Ni alloyed with Ir (T = 500 K) by ML-r2SCAN → free energy change per solute atom on segregation from the bulk to grain boundaries -0.2 eV
InCu2SbPt7 in P4/mmm by ML-r2SCAN → electrical resistivity at 300 K 15 micro-ohm cm